Machine-learning estimates, not calculations

WB2(0001) (P6_3/mmc) on ScGe2(010) (Cmcm) by surrogate r2SCAN+rVV10 → ideal work of separation 4.7 J/m^2
TaN(100) (Fm-3m) on TaB2(10-11) (P6/mmm) by surrogate r2SCAN+rVV10 → ideal work of separation 3.14 J/m^2